# Approximate values from a learned model for materials that may not exist (not simulated directly)

* orthorhombic CaNiGe [Pnma, orthorhombic]: ML-r2SCAN incompressibility 76 GPa
* trigonal Co<sub>2</sub>CuPd<sub>3</sub> [P-3m1, trigonal]: ML-r2SCAN incompressibility 183 GPa